Machine-learning estimates, not calculations

{"formula": "zinc-blende GaP", "case": "La on Ga moving with a neighbouring V_Ga [-3]", "xc": "estimated r2SCAN", "rate-limiting migration barrier [eV]": 2.46}
{"formula": "SiC", "case": "interstitial Mg atom in charge state +2, 4H", "xc": "ML-predicted r2SCAN", "migration energy [eV]": 2.45}
{"formula": "SiGe", "sg": "F-43m", "case": "migration of interstitial Cu, ordered zinc-blende, charge -1", "xc": "ML-predicted r2SCAN", "hopping barrier for long-range diffusion [eV]": 0.62}
{"formula": "GaAs", "case": "-1 state of vacancy-assisted I on As sites (with V_As), zinc-blende", "xc": "ML-predicted r2SCAN", "migration barrier [eV]": 3.12}